Note: every value here is a machine-learned estimate of the named method's result; none was calculated or measured. Some random noise has been added.

[ML-r2SCAN+rVV10] The film-substrate work of separation (including relaxation, with the impurity remaining on the surface where it is more stable) for the Pd(001)/VB(101) boundary decorated with Cl at a dose of 1.0e15 cm^-2 (remark: this method has passed no lab check, and failed one on pairs that react) is about 1.0 J/m2.
The value we adopt for the ML-r2SCAN meta-GGA segregation energy (negative when the best interface site is more stable than a site inside the semiconductor) of an interface between Mg (hcp) and Si(111) containing Mo at an interstitial site (remark: an idealized interface) is -1.1 eV.
The table lists the ML-r2SCAN meta-GGA energy of segregation (dopant at the optimal interface site minus dopant in the semiconductor) for Y3Si5 on SiGe(110) with O at an interstitial site at the interface (remark: an idealized interface) as -1.4 eV.
The binding energy (positive if they attract) (between neutral defects) obtained with ML-HSE06 hybrid DFT for Ge on W's site next to Te on Se's site in 2H-WSe2 (P63/mmc) is 0.1 eV.
